Estimates from a network trained on simulations for real and hypothetical materials (not simulated directly).

Within ML-r²SCAN, In2Be4Si3N2O8 (space group Cmc2_1) is found to have a hole mass (along c) of 2.05 m_e.

Within ML-r2SCAN+U+rVV10, Rb2NiCl5 (space group I4mm) is found to have a hole mass (along c) of 2.58 m_e.

AgAl2NaSe4O16 (space group P-3m1) was studied in ML-r²SCAN, where its hole mass (along c) equals 22.5 m_e.

Within ML-r²SCAN, OsMg2NaH8 (space group P-3m1) is found to have a hole mass (along c) of 6.3 m_e.